compound, symmetry, system, functional, heat capacity at constant volume (C_v) [MJ/(m³ K)]
BVW2O8, P3221, 300 K, ML-r2SCAN+U, 2.68
BaLa2MnTe5, I4/mcm, 300 K, ML-r2SCAN+rVV10, 1.20
RuSi31, I-43m, at 300 K, ML-r2SCAN meta-GGA, 1.70
CsU(PO4)2, C2/m, 300 K, ML-r2SCAN+U, 1.58
YBi3Sb2Se9, R3m, 300 K, ML-r2SCAN+rVV10, 1.39
NaCuO2, C2/m, 300 K, ML-r2SCAN meta-GGA, 2.85
ordered CdSnSb0.5P1.5, C2, 300 K, ML-r2SCAN+rVV10, 1.41
AgIn3P2Te2, P-4m2, 300 K, ML-r2SCAN+rVV10, 1.33
Ca9In8As5P15, P21/c, 300 K, ML-r2SCAN+rVV10, 1.63
Ga-jadeite (NaGaSi2O6), -, 300 K, ML-r2SCAN meta-GGA, 2.64
MnSn4Rh7S20, P21/c, 300 K, ML-r2SCAN meta-GGA, 1.94
Sr8Cd3P2O8, P-1, 300 K, ML-r2SCAN meta-GGA, 1.92
NaInP2S6, Fdd2, 300 K, ML-r2SCAN+rVV10, 1.47
YAg3Se3, P-31m, 300 K, ML-r2SCAN meta-GGA, 1.71
Al2SiO4F2, Pnma, at 300 K, ML-r2SCAN meta-GGA, 2.72
TbTiSbO6, P-31c, at 300 K, ML-r2SCAN+U, 2.46
Sc7ZrB24O48, P1, 300 K, ML-r2SCAN meta-GGA, 1.88
Li2Mo2O7, Cmc21, 300 K, ML-r2SCAN meta-GGA, 2.54
Ba2La2NpV2S11, P21, at 300 K, ML-r2SCAN meta-GGA, 1.57
InSiF7, P21, at 300 K, ML-r2SCAN meta-GGA, 2.77
ordered MgHf0.5Zr0.5O3, P21/c, 300 K, ML-r2SCAN meta-GGA, 2.80
MnReSe3, P-3, 300 K, ML-r2SCAN meta-GGA, 1.85
VSeCl3, P21/c, at 300 K, ML-r2SCAN+U, 1.54
LuAlZnSe4, C2/c, at 300 K, ML-r2SCAN meta-GGA, 1.56